In place of calculations or measurements, all entries below give a machine-learned model's estimate of what the named method would yield. Some random noise has been added.

Checked the surrogate r2SCAN impurity-modified work of separation for Mo-ended cubic perovskite-type SrMoO3(001) coated with Sn(100), with an amount of O equivalent to 0.40 ML at the boundary (remark: not checked against measurements) and got 0.2 J/m².
Method: surrogate r2SCAN; property: work of separation after relaxation; structure: the Mg(0001)/MgO(001) (rock salt structure) interface with Cl at 8.3 atoms per nm² (remark: not checked against measurements); value: about 0.2 J/m2.
The surrogate r2SCAN+rVV10 value of the impurity-modified work of separation for the interface between Au(111) and Ta-ended ε-Fe2N-type Ta2N(0001) containing 12.4 atoms/nm² of O (remark: this method has passed no lab check, and failed one on pairs that react) is 0.5 J/m².
Surrogate r2SCAN separation energy per unit area (after relaxation, impurity kept on the side that minimizes the energy) for ZrO2(-111) (baddeleyite structure) coated with Re(0001), with an amount of B equivalent to 0.89 ML at the boundary (remark: not checked against measurements): 1.1 J/m2.
The surrogate r2SCAN functional places the work of separation after relaxation for NiAl(110) on olivine-type BeAl2O4(100) with 11.4 S atoms per square nanometre between them (remark: not checked against measurements) at 0.3 J/m².
At the surrogate r2SCAN level, the relaxed interfacial work of separation for the Mo(110)-on-LaScO3(001) (orthorhombic perovskite structure) interface carrying a sheet density of 1.1e15 H atoms per cm² (remark: not checked against measurements) is 0.9 J/m².
With surrogate r2SCAN, the work of separation (relaxed, with the impurity staying on whichever surface gives the lower energy) for RuAl(110)/rock salt-type VC(001) with Mg at 13.0 atoms per nm² between film and substrate (remark: not checked against measurements) is about 1.99 J/m².
Within surrogate r2SCAN+rVV10, the work of adhesion (energy per area to part the interface into relaxed surfaces, leaving the impurity where the energy is lower) for the Ni(111)/baddeleyite-type HfO2(001) boundary decorated with O at 0.60 monolayer coverage (remark: this method failed a lab check: a work of adhesion's change between two substrates) comes to 0.62 J/m².
For an interface holding Cl at a dose of 6.8e14 cm^-2 between Al(111) and MgB-ended aluminium diboride-type MgB2(10-14) (remark: this method has passed no lab check, and failed one on pairs that react), the relaxed interfacial work of separation at the surrogate r2SCAN+rVV10 level of theory is about 0.5 J/m².
